ML-r2SCAN, quasi-harmonic to first order gives FeRhP2 in P21 an αV/3 at room temperature (r2SCAN) of 8 ×10⁻⁶ K⁻¹.
ML-r²SCAN predicts that CaRuO3 in Cmcm has an orientation-averaged linear expansion coefficient α(300 K) of 8 ×10⁻⁶ K⁻¹.